monoclinic Sr₂Al₃SeBr₂Cl₁₂ [No. 12]
functional: ML-r²SCAN+rVV10
hole effective mass m_h*: 12 m0

C4H21GaO6 [P21/m]
functional: ML-r²SCAN+rVV10
hole effective mass m_h*: 10 m0

Bi(SeO3)Cl [Pnma]
functional: ML-r2SCAN meta-GGA
hole effective mass m_h*: 4 m0

triclinic C₇H₁₁NaSe₉S [No. 2]
functional: ML-r²SCAN+rVV10
hole effective mass m_h*: 4 m0